Machine-learning estimates, not calculations

CaCu5-type ThIr<sub>5</sub>(10-10) deposited on grossite CaAl<sub>4</sub>O<sub>7</sub>(100) by estimated r2SCAN+rVV10 (remark: this method failed a lab check: work of separation) -> work of separation 1.9 J/m2
cubic HfRu(110) deposited on cubic Co<sub>2</sub>MnGa(110) by estimated r2SCAN+rVV10 -> work of separation 4.4 J/m2